compound, theory, remark, ideal work of separation [J/m²]
tetragonal YB4(100)/rhombohedral GeSb2Te4(0001) junction, ML-r²SCAN+rVV10, this method failed a lab check, 1.50